Estimates for ideal, clean interfaces

ML-predicted r2SCAN+rVV10 predicts that Cu3Al(100) (Pmmn) on top of RbSmSe2(10-14) (R-3m) (remark: this method failed a lab check: work of separation) has an interface separation energy of 0.78 J/m².
ML-predicted r2SCAN+rVV10 gives LuIr2(100) (Fd-3m) on top of TaSb2(001) (C2/m) an interface separation energy of 4 J/m².
ML-predicted r2SCAN+rVV10 predicts that Ca(111) in contact with NbN(001) (remark: this method has passed no lab check, and failed one on pairs that react) has a work of interfacial separation per unit area of 1.42 J/m².
ML-predicted r2SCAN+rVV10 gives Ta3AlC2(0001) (P63/mmc) on top of TlAlF4(001) (P4/mmm) (remark: this method failed a lab check: work of separation) an interface separation energy of 0.62 J/m².
ML-predicted r2SCAN+rVV10 gives P6/mmm YGa2(10-11) on Pnma PrScO3(001) (remark: this method failed a lab check: work of separation) an interface separation energy of 1.49 J/m².
ML-predicted r2SCAN+rVV10 gives P63/mmc Zr(10-10) on I4/mcm Ta2Si(211) an interface separation energy of 3.92 J/m².
ML-predicted r2SCAN+rVV10 gives LaMg2(111) (Fd-3m) on top of LiRhO2(0001) (R-3m) (remark: this method failed a lab check: work of separation) an interface separation energy of 1.61 J/m².
ML-predicted r2SCAN+rVV10 predicts that NbAs(001) (I41md) on top of Zr3GeO8(101) (I-42m) (remark: this method failed a lab check: work of separation) has an interface separation energy of 2.26 J/m².
ML-predicted r2SCAN+rVV10 predicts that Y5Si3(0001) (P63/mcm) on top of Hf(0001) (P63/mmc) has an interface separation energy of 3.07 J/m².
ML-predicted r2SCAN+rVV10 gives Pmmn Cu3Sn(100) on R-3 MgPdF6(01-12) (remark: this method failed a lab check: work of separation) an interface separation energy of 2.08 J/m².
ML-predicted r2SCAN+rVV10 predicts that W(111) (Im-3m) on top of Pt(110) (Fm-3m) has an interface separation energy of 6.27 J/m².
ML-predicted r2SCAN+rVV10 gives LuPd(100) (Pm-3m) on top of GaGeTe(0001) (R-3m) (remark: this method failed a lab check: work of separation) an interface separation energy of 1.56 J/m².